Estimates, from a fitted model

ML-estimated atomic volume [Å³]
Ga4O12Sc3Sm: 11.2
Bi3Ga2Rb2: 36
As7Cu16Zn6: 14.3
HoKTe2 (R-3m, no. 166): 35
Fe4Ga8Lu: 14.9
Si3TaTi4: 15.4
Li3W7P5O35: 12.6
Ho7Li2Te2: 27
CeRh3S4: 17.5
Dy7Al7Ni6: 18.7
B5Ce2: 12.8
Rb6Ba4Tl12Se13: 34
Ga2O6SrTi: 12.0
TmSi2Hf2: 19.3
Ba2Cl2CoO6S2 (Pnnm, no. 58): 17.8
AgBaS6Yb3: 23
ZnTe0.25S0.75: 22
Sr0.94Y0.06Ir2: 19.2
As4Ge2H2Mg3O16: 11.9
AuF6Fe: 13.7
Bi5La3Ni: 29
KNiO9V3: 14.7
Ag2K2S4Si: 24
GaNd3OS5: 21